{"formula": "triclinic Mn₂MgLaO₆", "sg": "P1", "xc": "ML-r2SCAN+U shifted to the HSE06 gap", "index of refraction n for 589 nm light": 2.98}
{"formula": "Na3Nb3O6(AcO3)2", "sg": "P-62m", "case": "(10-11) surface", "xc": "ML-r2SCAN", "predicted band gap at the surface [eV]": 2.52}
{"formula": "monoclinic SnAs₄O₁₂", "sg": "C2", "case": "300 K", "xc": "ML-r2SCAN", "c-axis lattice thermal conductivity [W m-1 K-1]": 2.17}
{"formula": "C8H12N2O8Zn", "sg": "P21/c", "xc": "ML-r2SCAN, of the electrons alone, at long wavelengths", "real part of the refractive index": 1.67}
{"formula": "Zr2PdIr3Si4", "sg": "P-4m2", "xc": "ML-r2SCAN", "imaginary part of the interband dielectric function at 5 eV": 9.0}
{"formula": "Sc3IrAl5", "sg": "Amm2", "xc": "ML-r2SCAN", "DOS at EF [per eV per atom]": 0.403}
{"formula": "hexagonal FeCsS₂", "sg": "P6₃/mmc", "xc": "ML-r2SCAN+U", "vibrational contribution to the free energy at 600 K [meV per atom]": -173}
{"formula": "CoPb4I2H4Cl2", "sg": "Imma", "xc": "ML-r2SCAN+rVV10", "specific isochoric heat capacity cv at T = 298 K [kJ/(kg K)]": 0.212}
{"formula": "hexagonal In₂Pd₃Se₂", "sg": "P6̄m2", "xc": "ML-r2SCAN+rVV10", "ρλ along the worst axis [×10⁻¹⁶ Ω m²]": 29.6}
{"formula": "monoclinic Hf₅O₉S", "sg": "P2₁/c", "xc": "ML-r2SCAN", "vibrational contribution to the free energy at 1000 K [meV per atom]": -224}
{"formula": "orthorhombic Pd₂LiAs", "sg": "Immm", "xc": "ML-r2SCAN", "imaginary part of the interband dielectric function at 2 eV": 11.5}
{"formula": "CeMnAl4", "sg": "Pmma", "xc": "ML-r2SCAN", "spin polarisation of the current [%]": -9}